Estimated by a model fitted to DFT

YSi(001) grown on cubic La(100) | surrogate r²SCAN+rVV10 | interface separation energy: 1.94 J/m^2
Cu₃Au(100) grown on Ag₂BaSnSe₄(001) | surrogate r²SCAN+rVV10 (remark: this method failed a lab check: work of separation) | interface separation energy: 1.56 J/m^2
Zr₃Al₃C₅(0001) grown on NaNO₃(0001) | surrogate r²SCAN+rVV10 (remark: this method failed a lab check: work of separation) | interface separation energy: 2.05 J/m^2
Cu(100) grown on Nb₂Se(001) | surrogate r²SCAN+rVV10 | interface separation energy: 1.71 J/m^2
P3121 GeO2(10-11) on I4/mmm Rb2CaH4(001) | surrogate r²SCAN+rVV10 | interface separation energy: 1.21 J/m^2
RuGa₂(111) grown on Ba₂TiO₄(001) | surrogate r²SCAN+rVV10 | interface separation energy: 1.12 J/m^2
B₁₃C₂(011̄5) grown on Ti(101̄0) | surrogate r²SCAN+rVV10 | interface separation energy: 6.19 J/m^2
Zr₅Te₄(100) grown on Ga₂AsP(112) [zincblende (110)] | surrogate r²SCAN+rVV10 (remark: this method failed a lab check: work of separation) | interface separation energy: 0.93 J/m^2